Predictions of a model fitted to DFT (not first-principles results).

## Pb (001) on top of ScPO4 (100)
ML-r2SCAN+rVV10 with HSE06 band edges results
electron barrier: 1.7 eV

## Au (001) on top of TiO2-ended SrTiO3 (001)
ML-r2SCAN+rVV10 with HSE06 band edges results
electron barrier: 0.7 eV

## Bi(0001) on In2O3(01−12) (corundum structure)
ML-r2SCAN+rVV10 with HSE06 band edges results
electron barrier: 0.1 eV

## Nb(110) on BeAl2O4(100) (olivine structure)
ML-r2SCAN+rVV10 with HSE06 band edges results
electron barrier: 4.3 eV

## Al3Sc (111) on top of Li2SiO3 (100)
ML-r2SCAN+rVV10 with HSE06 band edges results
electron barrier: 2.7 eV

## Cu (001) on top of MoO3 (100)
ML-r2SCAN+rVV10 with HSE06 band edges results
electron barrier: 0.4 eV

## Ru(0001) on Pb-ended PbTiO3(100) (tetragonal perovskite structure)
ML-r2SCAN+rVV10 with HSE06 band edges results
electron barrier: 1.0 eV

## Ni (111) on top of NaCl (001)
ML-r2SCAN+rVV10 with HSE06 band edges results
electron barrier: 2.7 eV

## Ta (110) on top of corundum-structured Ga2O3 (01−12)
ML-r2SCAN+rVV10 with HSE06 band edges results
electron barrier: 0.6 eV

## CoAl (110) on top of ThO2 (111)
ML-r2SCAN+rVV10 with HSE06 band edges results
electron barrier: 2.4 eV

## Nb (110) on top of PbWO4 (101)
ML-r2SCAN+rVV10 with HSE06 band edges results
electron barrier: 1.2 eV

## Pb (001) on top of Y2O3 (110)
ML-r2SCAN+rVV10 with HSE06 band edges results
electron barrier: 2.4 eV